# Properties predicted by machine learning for materials that may not exist (not first-principles results)

According to ML-r2SCAN+rVV10, YBi3Se6 in P2_1/m has an electron effective mass of 0.5 m_e.
At the ML-r2SCAN+rVV10 level, In2SiSe in I-42d shows a mean linear thermal expansion at 300 K of 6 ppm/K.
At the ML-r2SCAN level, Zr4Fe15P10 in P-3m1 shows a plasma frequency of 1.3 eV.
At the ML-DD-RSH-CAM level, Al_Sn in Ag2CdSnSeS3 in Cm (remark: further charges may be stable) shows a transition level above valence band (0/-1) of 0.2 eV.
At the ML-r2SCAN+rVV10 with HSE06 band edges level, the cubic ZnGa2O4 (100)/tetragonal Si3Ge (110) [diamond structure (100)] heterointerface shows a valence offset (film less substrate) of -3.5 eV.
According to ML-r2SCAN, manganese dissolved at low concentration in P (phosphorus) in Fm-3m has a heat of solution from its element of -0.8 eV.
According to ML-r2SCAN, a-SiO2/(Ta,Sc)Ox/a-HfO2 (Ta:Sc = 50:50 in the interlayer) (remark: a learned potential made the glass; this method failed a lab check; the HfO2 is largely crystalline) has a threshold shift of -0.10 V.
At the ML-r2SCAN level, a (11-20)-oriented Na3CrN3 surface in R-3c shows an ionization potential of 2.4 eV.
At the ML-HSE06 on a learned potential's paths level, migration of the lanthanum interstitial in La3ScO6 in R-3 (ion charge: 3, path: the easiest) shows a migration barrier of 1.1 eV.
According to ML-r2SCAN, MnBeSiO4 in Pnma has an electronic permittivity of 3.1.
According to ML-r2SCAN+rVV10 with HSE06 band edges, the CoSi2 (110)/MoSSe monolayer (S side down) junction (remark: this method failed a lab check) has an electron barrier of 0.5 eV.
According to ML-r2SCAN+rVV10 with HSE06 band edges, P_As in SiAs2 (silicon diarsenide) in Pbam (in the growth that favours it most) (remark: further charges may be stable) has a formation energy with Fermi level in mid gap of -0.1 eV.